Learned estimates of DFT results:

## TlSc(TeO₄)₂ (No. 164)
ML-DFT-HSE06 results
high-frequency dielectric constant ε_∞: 3.12

## CsKBi8F26 (I-4)
ML-DFT-HSE06 results
high-frequency dielectric constant ε_∞: 2.94

## Tl₂V₂O₄N₈·3H₂O (No. 5)
ML-DFT-r2SCAN results
high-frequency dielectric constant ε_∞: 3.69

## CoFeO(PO₄) (No. 62)
ML-DFT-HSE06 results
high-frequency dielectric constant ε_∞: 3.77